Calculated results with some random noise added

* hafnon (HfSiO4), silicon-on-hafnium antisite defect (Si_Hf): approximate HSE06 (remark: the host may rearrange around Si_Hf(+2)) transition level above valence band (+2/+1) 0.03 eV
* monoclinic Ga2O3, silicon incorporated on the gallium sublattice complexed with carbon incorporated on the oxygen sublattice (Si_Ga–C_O): approximate HSE06 (remark: C_O–Si_Ga(+5) may not be converged) transition level above valence band (+5/+1) 2.46 eV
* AlN, silicon incorporated on the aluminum sublattice complexed with sulfur incorporated on the nitrogen sublattice (Si_Al–S_N): approximate HSE06 transition level above valence band (+2/+1) 3.76 eV
* HfZrO4 (space group Pc), Hf vacancy, an ordered alloy: approximate HSE06 (remark: v_Hf can rearrange into a lower defect) transition level above valence band (-2/-4) 1.77 eV
* monoclinic HfO2 (space group P21/c), Ti on Hf's site next to Y on Hf's site: approximate HSE06 transition level above valence band (0/-1) 0.48 eV
* low quartz (SiO2), silicon-site vacancy complexed with arsenic incorporated on the silicon sublattice (V_Si–As_Si): approximate HSE06 (remark: As_Si–v_Si(+1) may not be converged) transition level above valence band (+1/0) 2.39 eV
* 4H-SiC (space group P63mc), Sc on Si's site next to vanadium (V, which isn't a vacancy) on Si's site: approximate HSE06 transition level above valence band (+1/0) -0.22 eV
* θ-Al2O3 (space group C2/m), Mg on Al's site next to Mg on Al's site: approximate HSE06 transition level above valence band (+1/0) 0.72 eV